# Values estimated by a neural network for real and hypothetical materials (not simulated directly)

TaSi2(0001) on TiSi2(010) [Cmcm] by ML-r²SCAN+rVV10 -> contact potential V_c -0.3 eV
P63/m Ti3Se4(10-10) on P-62m Pt2Ge(10-11) by ML-r²SCAN+rVV10 -> contact potential V_c -1.5 eV
TbTe(100) on La2BiO2(101) by ML-r²SCAN+rVV10 -> contact potential V_c 0.3 eV
TiC(100) on TaRu(101) by ML-r²SCAN+rVV10 -> contact potential V_c -0.1 eV
Hf(0001) on TbHg(111) by ML-r²SCAN+rVV10 -> contact potential V_c 1.0 eV
WTe2(001) on MgAu(110) by ML-r²SCAN+rVV10 -> contact potential V_c 0.4 eV
Ag3Sn(001) on LaCuO3(01-12) by ML-r²SCAN+rVV10 -> contact potential V_c -1.9 eV
α-W(110) on Ir3Si(101) by ML-r²SCAN+rVV10 -> contact potential V_c -0.2 eV
In(101) on TiAlN2(001) [rock salt (100)] by ML-r²SCAN+rVV10 -> contact potential V_c 2.3 eV
YGa2(10-11) on Ti2Se(010) by ML-r²SCAN+rVV10 -> contact potential V_c 0.4 eV
LaH2(111) on Ni3Se2(10-11) by ML-r²SCAN+rVV10 -> contact potential V_c -2.0 eV
Fm-3m Co2MnSi(110) on Fm-3m Co2MnAl(100) by ML-r²SCAN+rVV10 -> contact potential V_c 0.4 eV
C2/m Nb6C5(021) on P63/mmc Zn(0001) by ML-r²SCAN+rVV10 -> contact potential V_c -0.6 eV
TbZn(110) on Sn(101) by ML-r²SCAN+rVV10 -> contact potential V_c -0.6 eV
hexagonal Co(0001) on cubic La(110) by ML-r²SCAN+rVV10 -> contact potential V_c 2.1 eV
LaSe(100) on β-W(100) by ML-r²SCAN+rVV10 -> contact potential V_c -2.8 eV